Values estimated by a neural network for known or invented materials

Formula; Space group; Functional; Magnetization [T]
NiGaBO4; Imma; ML-r2SCAN meta-GGA; 0.002
NiY6Te2; P-62m; ML-r2SCAN+rVV10; 0.102